Estimates, from a fitted model

For each compound: ML-estimated band gap [eV]; ML-estimated thermal conductivity [W/(m K)]
H7WClO10: 4.77, 1.2
Tl3SbSe3: 1.26, 0.32
SrTbAgTe3: 1.44, 0.8
Al0.88AgTe2Ga0.12 [I-42d]: 2.07, 1.0
Sr2P2O2Se3 [C2/m]: 2.08, 1.4
K3Tb2F9: 9.39, 2.0
Ga0.65Si0.35S: 2.52, 3.1
Ag3In2GaSe6 [C2]: 1.43, 0.63